Machine-learning estimates, not calculations

crystal & symmetry & system & theory & result \\
\hline
A-La2O3 & - & nearest-neighbour pair of B occupying one La site and substitutional As on the La site & ML-HSE06 & binding energy associated with As_La(-2) + B_La(0) → As_La–B_La(-2) 0.72 eV \\
rock-salt MgO & - & V_O defect and interstitial Be side by side & ML-predicted HSE06 & binding energy (positive if they attract) (v_O(0) + Be_i(+2) → v_O–Be_i(+2)) 1.94 eV \\
α-quartz SiO2 & P3221 & interstitial lithium beside a strontium atom occupying a silicon site & estimated HSE06 & energy gain upon Sr_Si(0) + Li_i(+1) → Sr_Si–Li_i(+1) 1.22 eV \\
β-Ga2O3 & - & nearest-neighbor pair of a N atom at an interstitial site and Mo in place of one Ga atom & ML-predicted HSE06 & neutral complex dissociation energy 1.42 eV \\
diamond cubic Si & Fd-3m & Pd on Si's site next to Zn on Si's site & surrogate HSE06 & energy released by the reaction Pd_Si(+1) + Zn_Si(-1) → Pd_Si–Zn_Si(0) 1.93 eV \\
quartz-type GeO2 & - & N at an interstitial site next to the Zr_Ge substitutional defect & ML-estimated HSE06 & binding energy (positive if they attract) (between neutral defects) 0.55 eV \\
baddeleyite (ZrO2) & - & substitutional C on the Zr sublattice next to Cl substituting for O & ML-HSE06 & binding energy (positive if they attract) (C_Zr(+2) + Cl_O(+1) → C_Zr–Cl_O(+3)) 2 eV \\
wurtzite GaN & P63mc & Ag replacing a Ga atom paired with a Mo atom occupying a Ga site & estimated HSE06 & binding energy associated with Ag_Ga(0) + Mo_Ga(+2) → Ag_Ga–Mo_Ga(+2) 1.34 eV \\
HfZrO4 & Pc & Al on Hf's site next to a vacancy of O, an ordered alloy & ML-predicted HSE06 & binding energy (attraction positive) for Al_Hf(-1) + v_O(-2) → Al_Hf–v_O(-3) -0.21 eV \\
2H-MoS2 & - & Cl on S's site next to F on S's site & ML-HSE06 & binding energy for Cl_S(+1) + F_S(0) → Cl_S–F_S(+1) 0.22 eV \\
zinc-blende GaP & - & complex of La at a Ga site and a Cu atom at an interstitial site & estimated HSE06 & reaction energy gain for La_Ga(0) + Cu_i(-1) → La_Ga–Cu_i(-1) 0.29 eV \\
3C-SiC & - & complex of nitrogen on the silicon site and antimony at a carbon site & surrogate HSE06 & equilibrium binding energy at the valence band's top 0.67 eV \\
wurtzite ZnO & - & tellurium in place of one oxygen atom next to an Y_Zn substitution & ML-HSE06 & binding energy for Te_O(+1) + Y_Zn(+1) → Te_O–Y_Zn(+2) -0.21 eV \\
hafnon (HfSiO4) & - & interstitial Fe atom paired with substitutional Ti on the Hf site at nearest-neighbour distance & ML-HSE06 & complex binding energy, Ti_Hf(0) + Fe_i(+2) → Ti_Hf–Fe_i(+2) 0.67 eV \\
wurtzite AlN & - & Mn on Al's site next to S on N's site & ML-estimated HSE06 & neutral-state association energy 4.03 eV \\
alpha-Al2O3 & R-3c & nearest-neighbor pair of Mg on the Al site and substitutional Fe on the Al sublattice & ML-estimated HSE06 & binding energy of the -3 complex -0.85 eV \\
germanium & - & nearest-neighbour configuration of N occupying one Ge site and the Te_Ge substitutional defect & surrogate HSE06 & Fermi-level-dependent binding energy at mid-gap 1.76 eV \\
zinc-blende CdTe & - & complex of Sn substituting for Cd and an extra, interstitial Be atom & ML-predicted HSE06 & binding energy for Sn_Cd(0) + Be_i(0) → Sn_Cd–Be_i(0) 0.61 eV \\
zinc-blende InP & F-43m & C at a P site paired with Ga at a P site & ML-predicted HSE06 & binding energy at E_F = the valence band's top 1.45 eV \\
zinc-blende GaSb & - & one P atom in place of a host Ga atom paired with the B-on-Ga substitution at nearest-neighbour distance & ML-predicted HSE06 & fixed-charge binding energy for B_Ga(0) + P_Ga(0) → B_Ga–P_Ga(0) 0.12 eV \\
fluorite CaF2 & - & N_F-H_i complex & surrogate HSE06 & pair binding energy (N_F(-1) + H_i(+1) → N_F–H_i(0)) 2.5 eV \\
bulk 2H-WSe2 & - & nearest-neighbor pair of rhenium substituting for tungsten and rhenium in place of one tungsten atom & surrogate HSE06 & binding energy (positive if they attract) (Re_W(0) + Re_W(0) → Re_W–Re_W(0)) 0.47 eV \\
baddeleyite-type HfO2 & - & complex of Ag in place of one Hf atom and Ca substituting for Hf & surrogate HSE06 & binding energy, neutral complex from neutral partners 0.95 eV \\
rutile SnO2 & - & nearest-neighbor pair of a Si_O substitution and indium substituting for tin & ML-estimated HSE06 & energy gain upon In_Sn(-1) + Si_O(+1) → In_Sn–Si_O(0) 1.07 eV \\